Machine-learning estimates for materials that may not exist (not simulated directly).

We ran ML-r²SCAN+U+rVV10 on rhombohedral sodium lithium manganese bromide Na<sub>3</sub>Li<sub>3</sub>MnBr<sub>8</sub> (R-3m) and found that its shear modulus is 14.2 GPa.

We ran ML-r²SCAN with hybrid band edges on a film of a-Lu<sub>2</sub>O<sub>3</sub> on 1L-WS<sub>2</sub> (remark: a learned potential made the glass; this method failed a lab check) and found that its electron barrier is 2.80 eV.

We ran ML-r²SCAN on amorphous Fe67Si33 (remark: a learned potential made the glass) and found that its density is 6.60 g/cm³.

We ran ML-r²SCAN+rVV10 on Ge<sub>0.92</sub>W<sub>0.08</sub>O<sub>2.08</sub> glass (remark: a learned potential made the glass) and found that its density is 3.82 g/cm³.

When Pb2GeS4 (P21) is calculated with ML-r²SCAN+rVV10, the shear modulus is 14.0 GPa.

We ran ML-r²SCAN+rVV10 with HSE06 band edges on P-3m1 CaO2H2(0001) on Fd-3m Si(110), fit 4 and found that its valence offset (film less substrate) is -0.85 eV.

When tetragonal TlK<sub>3</sub>O<sub>8</sub> (I4/mmm) is calculated with ML-r²SCAN, the mean electron mass is 1.37 m_e.

When As<sub>0.08</sub>Sb<sub>0.33</sub>Se<sub>0.59</sub> glass is calculated with ML-r²SCAN+rVV10 (remark: a learned potential made the glass), the density is 5.10 g/cm³.